Approximate values: calculated results with some random noise added.

We consider a Mg dopant on a Zr site neighboring a Hf dopant on a Zr site (MgZr–HfZr) in monoclinic ZrO$_2$ (#14), for which the approximate r²SCAN lowest energy found relative to the nearest pair (charge -2, 4.56 Å apart) is about 0.05 eV.
Estimated free energy of segregation to grain boundaries for Au alloyed with Ru (T = 750 K) (approximate r²SCAN): about -0.19 eV.
For the binding energy (positive if they attract) (C_Al(+2) + Zn_Al(+1) → C_Al–Zn_Al(+3)) for a Zn dopant on an Al site neighboring a C dopant on an Al site (ZnAl–CAl) in α-Al$_2$O$_3$ (#167), the approximate PBE0 value is about 0.14 eV.
Estimated metastable transition level below conduction band (-2/-3) for C on O's site next to C on O's site in HfZrO4 (Pc, an ordered alloy) (remark: a level of C_O–C_O may be missing) (approximate HSE): about -0.58 eV.
With exchange and correlation described by approximate HSE06+SOC, the hole barrier from the first layer into the second for the CdS/ZnTe$_{0.1875}$Se$_{0.8125}$ interface (substrate: Cd$_{0.375}$Mg$_{0.625}$S(001)) is -1.01 eV.
